README: all listed values are machine-learned estimates of what the stated method would give and should not be cited as calculations or measurements. Some random noise has been added.

Within the estimated r²SCAN approximation, the best-site segregation energy for a single Cl interstitial at the Si(001) face beneath a layer of Ni5Ga3 (relaxed from COD 1523251) (remark: an idealized interface) takes the value -2.1 eV.
Density functional theory with estimated r²SCAN puts the dopant segregation energy (positive if the dopant prefers the semiconductor interior to every interface site) for the Mn_i defect at the interface that Si(001) forms with amorphous TaYO4 (remark: an idealized interface; a learned potential made the glass) at 0.0 eV.
Method: estimated HSE; property: complex binding energy (positive means attraction) for neutral defects; structure: a pair made of a Nb-on-Ge substitution and a Cu-on-Ge substitution (NbGe–CuGe) in zincblende Si₀.₅Ge₀.₅ (#216, chemically ordered alloy); value: about 1.1 eV.
The estimated HSE association energy (positive = bound) for neutral pair from neutral constituents for W at a substitutional site paired with Fe in an interstitial position in Ge is 2.32 eV.
For the interstitial detachment energy (cost of moving the added interstitial far from the cluster, all species neutral) for one Al atom in an interstitial position attached to a single Si3V defect in diamond-cubic Ge (Fd-3m), the estimated HSE value is 5.8 eV.
With estimated r²SCAN, the dopant segregation energy (positive if the dopant prefers the semiconductor interior to every interface site) for interstitial F at the plane of contact between amorphous Al2Mg2O5 and Si(001) (remark: an idealized interface; a learned potential made the glass) is -2.6 eV.
